These calculated values have been blurred a little, so none is exact

monoclinic hafnium oxide, (Ti_Hf + Li_i) complex by approximate HSE06 hybrid DFT => transition level ε(2+/1+) measured down from the CBM 5.37 eV